Approximate values: calculated results with some random noise added.

The short answer is that the approximate HSE06 (0/-) acceptor level above the valence band for N substituting for O (N$_\text{O}$) in MgO (magnesium oxide) is 2.0 eV.
Based on approximate r2SCAN, the metastable (-/2-) double acceptor level above the valence band for La on Hf's site next to Y on Hf's site in monoclinic HfO2 (P21/c) is estimated at 0.6 eV.
What does approximate r2SCAN give for the barrier to long-range migration in three dimensions of V$_\text{C}$-mediated B$_\text{C}$ diffusion in diamond-cubic carbon (Fd-3m, #227, -1 charge state, unpaired electrons: 2)? about 4.16 eV.
Here the energy of segregation from the bulk for gallium in place of germanium at site 13, coordinated to 8 Ti and 1 Si, inside the amorphous Ti$_{0.50}$(Si,Ge)0.50 layer contacting the Si$_{0.5}$Ge$_{0.5}$ substrate (sample 3) is given by approximate r2SCAN (VASP, relaxed, k points: 4) as about 0.0 eV.
